Task: estimate the ML-r2SCAN result for Ca7GdSi15Pt8 [Ima2, #46].
Answer: ωp,max 3.2 eV

Task: estimate the ML-r2SCAN+rVV10 result for Ba2PdInP2 [P-6m2, #187].
Answer: ωp,max 3.7 eV

Q: What does ML-r2SCAN give for TiCd2 [Imma, #74]?
A: The ωp,max is 3.5 eV.

Q: What does ML-r2SCAN give for Mn9AlCr4Ag6 [P6_3/mmc, #194]?
A: The ωp,max is 2.8 eV.

Task: estimate the ML-r2SCAN result for Co3Fe4Ir [C2/m].
Answer: ωp,max 5.9 eV

Task: estimate the ML-r2SCAN result for SrScZnSn [P3m1].
Answer: ωp,max 2.7 eV

Q: What does ML-r2SCAN give for TiNb [Fmm2, #42]?
A: The ωp,max is 4.9 eV.

Task: estimate the ML-r2SCAN result for ZrTa7Al2B18 [P6/mmm, #191].
Answer: ωp,max 5.6 eV